The following values are all machine-learning estimates of the named functional's results, rather than calculations or measurements. Some random noise has been added.

Based on ML-r2SCAN, the relaxed film-substrate work of separation for Cu3Au(111)/rutile-type IrO2(110) with 7.5 atoms of N per square nanometre between film and substrate (remark: not checked against measurements) is estimated at 0.24 J/m².
ML-r2SCAN puts the film-substrate work of separation (including relaxation, with the impurity remaining on the surface where it is more stable) for Zn(0001)/B-ended CuAl2-type W2B(001) with F impurities at 1.2e15 cm⁻² between film and substrate (remark: not checked against measurements) at 0.35 J/m².
Within ML-r2SCAN, the relaxed interfacial work of separation for Ag(111) on MgAl2O4(001) (spinel structure) with N at a coverage of 0.18 ML between them (remark: not checked against measurements) comes to 0.64 J/m2.
Next is Mg(0001) deposited over Al at a dose of 7.3e14 cm^-2 on V-ended V3Si(001) (A15 structure) (remark: not checked against measurements), where ML-r2SCAN puts the relaxed film-substrate work of separation at 1.9 J/m².
The ML-r2SCAN+rVV10 relaxed work of adhesion for NiAl(110) deposited over H impurities at 8.9e14 cm⁻² on HfO2(111) (baddeleyite structure) (remark: this method failed a lab check: a work of adhesion's change between two substrates) is 1.08 J/m2.
With exchange and correlation described by ML-r2SCAN+rVV10, the work of separation (relaxed separated slabs minus the joined interface, per unit area, with the impurity on its preferred side) for Ti(0001) bonded to ZnF2(100) (rutile structure) with 11.0 Mg atoms per square nanometre in between (remark: this method has passed no lab check, and failed one on pairs that react) is 1.76 J/m².
